Read every value below as a machine-learned estimate of what the stated method would give, not as a calculation or measurement. Some random noise has been added.

The predicted best-site segregation energy for the Pt/Si(100) heterointerface hosting a substitutional Mg atom (remark: an idealized interface), using surrogate r²SCAN, is -3.7 eV.
The table lists the surrogate r²SCAN+rVV10 relaxed work of separation (impurity left on the energetically preferred surface) for a film of Au(001) on Ru-terminated RuSi(111) with an amount of S equivalent to 1/3 ML at the interface (remark: this method has passed no lab check, and failed one on pairs that react) as 1.38 J/m^2.
What does surrogate HSE06 give for the pairing energy (energy released on pairing) for neutral defects of the aluminum–sodium complex (Al_Ge–Na_i) in zincblende SiGe (chemically ordered alloy)? 1.4 eV.
For the interstitial binding energy (relative to the existing neutral cluster and a distant neutral interstitial, positive if bound) of one Zr atom in an interstitial position bound to a single C2V defect in Si-I, surrogate HSE06 yields 4.8 eV.
When interstitial Au next to interstitial Cl in HfSiO4 (I41/amd) is treated with surrogate HSE06, the binding energy (positive if they attract) (between neutral defects) is 1.76 eV.
System: the Ru interstitial next to a Ta substitutional in diamond cubic elemental silicon; functional: surrogate HSE06; E_bind (neutral pair from neutral constituents, isolated defects minus complex): 2.0 eV.
Based on surrogate HSE06, the interstitial binding energy (relative to the existing neutral cluster and a distant neutral interstitial, positive if bound) for the Al_i defect bound to the dopant-decorated vacancy Zn4V in diamond cubic silicon is estimated at about 3.21 eV.
